1. a-Fe-P-B (13 at.% P and 8 at.% B, balance Fe): ML-r²SCAN (remark: a learned potential made the glass) density 7.2 g/cm³
2. Sr₃TaF₁₁ (Cmcm): ML-r2SCAN+rVV10 (remark: without LO-TO splitting) highest zone-center phonon 618 cm⁻¹
3. Ba2Sb2TeI2 (R-3m): ML-r2SCAN+rVV10 electron effective mass 0.3 electron masses
4. Ca₂V₂O₇(001) (P1̄) on a BaO₂(001) (I4/mmm) substrate: ML-r2SCAN+rVV10 with HSE06 band edges valence offset (film less substrate) -1.9 eV
5. SrLaGa₂Cu₁₄Pd (Pmm2): ML-r²SCAN plasma frequency 4.2 eV
6. Cs₄K₈NdCd₂Te₂P₉ (P1̄): ML-r²SCAN electronic permittivity by r2SCAN 5.3
7. Ba2YCu3O7 (Pmmm), (010) surface: ML-r²SCAN work function 4.9 eV
8. Ba3SiSe5 (I4/mcm), Ba migration by the interstitial mechanism, charge: 2, path: the easiest: ML-r2SCAN+rVV10 on a learned potential's paths migration barrier 0.4 eV
9. MgInAlZrN₄(010) surface (Pc): ML-r²SCAN surface energy 1.7 J/m²
10. Nb in the Au matrix (T = 750 K): ML-r²SCAN free energy of segregation to grain boundaries -0.2 eV
11. Ga-terminated Ti₂GaC(0001)–RuAl(110) interface: ML-r2SCAN+rVV10 (remark: this method failed a lab check) work of separation 3.8 J/m²
12. Na4CrO4 (P-1): ML-HSE electronic permittivity 2.8